Neural-network predictions for possibly hypothetical materials (not simulated directly)

Q: What does ML-DFT (r2SCAN) give for the calcium zirconium molybdenum oxide CaZrMo3O12 in Pna2_1?
A: The predicted band gap is 3.9 eV.

Q: What does ML-r2SCAN with HSE06 band edges give for Sn incorporated on the In sublattice (Sn_In) in cubic AgIn5S8 (remark: further charges may be stable)?
A: The transition level above valence band (+1/0) is 0.9 eV.

Q: What does ML-r2SCAN+rVV10 with HSE06 band edges give for monolayer ZrS3 in contact with AuIn2(111) (remark: this method failed a lab check)?
A: The electron barrier is 0.1 eV.

Q: What does ML-DFT (r2SCAN) give for a neutral missing Sr atom (V_Sr) in strontium lanthanum iron oxide SrLa2Fe2O7 in P1 (Sr-rich limit)?
A: The formation energy is 7.7 eV.

Q: What does ML-DFT (r2SCAN) give for the Sc-Zr-Ga compound Sc5Zr5Ga6 in Cm?
A: The phonon-limited resistivity at 300 K is 178 μΩ cm.

Q: What does ML-DFT (r2SCAN) give for melt-quenched amorphous Fe65Nb3B32 (at.%) (remark: a learned potential made the glass; the modulus is about 15% above a fully relaxed glass's)?
A: The Young's modulus is 208 GPa.

Q: What does ML-DFT (r2SCAN) give for Pd on 3C-SiC(001)?
A: The interface energy is -0.4 J/m².

Q: What does ML-DFT (r2SCAN) give for the cerium scandium copper selenide Ce3Sc5Cu4Se14 in R-3m?
A: The shear modulus is 31 GPa.